Task: estimate the ML-HSE06 with spin–orbit coupling result for ZnTe/ZnS0.125Se0.8125Te0.0625 on InP(001) (remark: this method failed a lab check).
Answer: hole barrier from the first layer into the second 0.79 eV

Q: What does ML-r²SCAN+rVV10 give for La4SrSe7 [Pmn2_1]?
A: The hole mass is 0.90 m_e.

Q: What does ML-r2SCAN give for Tb2GeMoO8 [I-4]?
A: The hole mass is 4.9 m_e.

Q: What does ML-r2SCAN give for V4MoCr [P4/mmm]?
A: The plasma frequency is 5.52 eV.

Q: What does ML-r2SCAN give for Sc32MnGa7Ge8C16 [P3m1]?
A: The shear modulus is 73 GPa.

Task: estimate the ML-r²SCAN and r²SCAN+rVV10 result for CsF3Se2 [P-3m1].
Answer: electronic permittivity 3.10

Task: estimate the ML-r²SCAN+rVV10 result for C14H15N5Ga [P-1].
Answer: mean electron effective mass 7.4 electron masses

Q: What does ML-r2SCAN give for the (001) face of Ta16SnNi7O48 [P-1] (from the bulk band edges)?
A: The ionization potential is 5.54 eV.

Q: What does ML-HSE06 give for Sn6In3Sb2AsSe15 [Cmc2_1]?
A: The estimated band gap is 1.02 eV.

Q: What does ML-r2SCAN give for MgZrU3Ga5Pt3 [P3m1]?
A: The plasma frequency is 1.41 eV.

Task: estimate the ML model of the study of adsorption in HSE06+D4 (starting from r²SCAN's structures) result for the (100) face of Hf6YN8 [Fm-3m].
Answer: adsorption energy of OH by HSE06+D4 -1.61 eV

Task: estimate the ML-r2SCAN result for amorphous Sn77Al18Au5 oxide (remark: a learned potential made the glass).
Answer: static dielectric constant 13.9

Task: estimate the ML-r2SCAN result for Ir6Sr2Ge3 [R-3c].
Answer: formation energy -0.46 eV per atom

Q: What does ML-r2SCAN give for the (01-12) surface of ThCuPSe [P3m1]?
A: The ionization potential is 4.56 eV.

Q: What does ML-DD-RSH-CAM give for the Te_{Sb} defect in KSb [P2_1/c] (remark: further charges may be stable)?
A: The transition level above valence band (+1/0) is 0.86 eV.

Task: estimate the ML model of the study of adsorption in HSE06 (starting from r²SCAN+rVV10's structures) result for the (201) surface of Al3VC4 [Cmmm].
Answer: adsorption energy of H by HSE06 -1.06 eV

Task: estimate the ML-r2SCAN result for the (110) surface of Li3LaAs2 [I-42d].
Answer: ionization potential 3.80 eV

Q: What does ML-r2SCAN give for Tc3Lu on amorphous SiO2 (remark: a learned potential made the glass; this method failed a lab check)?
A: The effective work function is 3.57 eV.

Q: What does ML-r²SCAN+rVV10 and HSE06 give for MnSi6N2H4Cl2 [P2_1]?
A: The static dielectric constant is 6.03.

Task: estimate the ML-r²SCAN+rVV10 result for the ThIr5(10-10)/AlInN2(100) [wurtzite (11-20)] interface, lattice match 2 (remark: this method failed a lab check).
Answer: work of separation 2.90 J/m²

Task: estimate the ML-r²SCAN+rVV10 result for Cs3Na2BiP7Au [C2/m].
Answer: hole mass 1.06 m_e

Task: estimate the ML-r2SCAN result for PbGa9Al3O19 [Imma].
Answer: estimated band gap 3.09 eV

Task: estimate the ML-r2SCAN result for Ta0.48Ti0.28Ge0.24O2.24 glass (remark: a learned potential made the glass).
Answer: static dielectric constant 16.3

Q: What does ML-r²SCAN+rVV10 give for Au3SeF [P1] (remark: without LO-TO splitting)?
A: The highest zone-center phonon frequency is 341 cm⁻¹.